crystal, space group, case, theory, remark, result
NaLaTaBiO6, Pm, (001) surface, ML-r²SCAN, -, γ_surf 0.76 J/m2
Y₃Pt on a-SiO₂, -, -, ML-r²SCAN, a learned potential made the glass; this method failed a lab check, "effective gate work function φ_m,eff 3.18 eV"
Y-Ni-Al compound YNi₄Al, Cmmm, -, ML-r²SCAN, -, bulk modulus K 153 GPa
NiSi(001) on a Ge(111) substrate, -, -, ML-r2SCAN+rVV10 with HSE06 band edges, this method failed a lab check, Φ_Bn 0.69 eV
calcium titanium oxide Ca₃TiO₅, C2/m, -, ML-r²SCAN, -, electron effective mass 1.83 mₑ
potassium lanthanum sulfide KLaS₂, R3̄m, -, ML-r2SCAN+rVV10, without LO-TO splitting, highest-frequency Γ mode without LO–TO splitting 251 cm⁻¹
interface of Zn₀.₁₈₇₅Cd₀.₁₂₅Mg₀.₆₈₇₅Se with Al₀.₃₁₂₅Ga₀.₆₈₇₅As₀.₆₂₅Sb₀.₃₇₅ grown on InP(001), -, -, ML-HSE06 + SOC, this method failed a lab check, valence band offset (Zn₀.₁₈₇₅Cd₀.₁₂₅Mg₀.₆₈₇₅Se relative to Al₀.₃₁₂₅Ga₀.₆₈₇₅As₀.₆₂₅Sb₀.₃₇₅) -1.77 eV
Cu₂BeSiSe₄, C2/c, -, ML-r²SCAN, -, formation enthalpy -0.45 eV atom⁻¹
lead titanium oxide PbTiO₃, P4mm, "Al substituting for Ti (AlTi), growth conditions giving the lowest defect formation energy", ML-r2SCAN with HSE06 band edges, further charges may be stable, E_form (E_F at midgap) 0.05 eV
Ga2S3, P21/c, "(100) surface, from the bulk band edges", ML-HSE, -, IP 6.94 eV
SrNdAlGeO₆, P4₂/m, -, ML-r²SCAN, without LO-TO splitting, highest-frequency Γ mode without LO–TO splitting 784 cm⁻¹
ordered LiAs₃.₅P₃.₅, P4/n, -, ML-r²SCAN, -, bulk modulus K 20.9 GPa